Crystal  Space group  Functional  Result
BeAlFeSe₄  P2/m  ML-HSE06  high-frequency dielectric constant ε_∞ 8.4
Ba₂Ta₂O₇  Cmcm  ML-r2SCANh  high-frequency dielectric constant ε_∞ 4.08
CrAsS₃  Pnma  ML-r2SCAN+rVV10 and PBEsol+U  high-frequency dielectric constant ε_∞ 11.6
Al₂In₁₂GaAg₃Se₂₄  P-1  ML-r2SCAN and r2SCAN+rVV10  high-frequency dielectric constant ε_∞ 7.62
MnSbF₇  Imma  ML-r2SCAN and HSE06  high-frequency dielectric constant ε_∞ 1.97
RbLuPO₄F  Cc  ML-r²SCAN  high-frequency dielectric constant ε_∞ 2.66
CsYSiS₄  P2₁2₁2₁  ML-HSE06  high-frequency dielectric constant ε_∞ 4.12
Ti₃SnH₁₀C₁₄O₁₂  P-43m  ML-HSE06  high-frequency dielectric constant ε_∞ 2.87
YAsO₄  P2₁/c  ML-HSE06  high-frequency dielectric constant ε_∞ 3.35
RbPuSnS₃  P2₁/m  ML-r2SCAN and r2SCAN+rVV10  high-frequency dielectric constant ε_∞ 5.82
BaLi14AtN5  I41/amd  ML-HSE06  high-frequency dielectric constant ε_∞ 4.91
TmAgTe₂  P2₁2₁2₁  ML-r²SCAN  high-frequency dielectric constant ε_∞ 9.8
Na₂MnF₆  Fm-3m  ML-HSE06  high-frequency dielectric constant ε_∞ 2.13
RbCuGa₂O₄  P-6m2  ML-r²SCAN  high-frequency dielectric constant ε_∞ 4.34
K3Ge3TaSi2O14  P321  ML-r²SCAN  r2SCAN electronic dielectric constant 2.92
BaGd₂Cr₂TiO₉  Cmmm  ML-HSE06  high-frequency dielectric constant ε_∞ 5.07
LiAg₃Ge₄S₁₀  C2/c  ML-HSE06  high-frequency dielectric constant ε_∞ 5.38
K4PdAs2S8  P-1  ML-r2SCAN and r2SCAN+rVV10  high-frequency dielectric constant ε_∞ 4.28
ordered Mg₀.₂₅Zn₀.₇₅Se  Imm2  ML-r²SCAN  high-frequency dielectric constant ε_∞ 5.73
YMoN3  C2/c  ML-r²SCAN  r2SCAN electronic dielectric constant 7.00
MnCu₃O₇  P-1  ML-HSE06  high-frequency dielectric constant ε_∞ 10.9
ZnGe2MoO8  P2  ML-r²SCAN  high-frequency dielectric constant ε_∞ 5.15
SmYCa2O6  P-1  ML-r2SCAN+U and HSE06  high-frequency dielectric constant ε_∞ 3.52
Ga₄FeSiSeO₄  Ima2  ML-HSEsol  high-frequency dielectric constant ε_∞ 6.41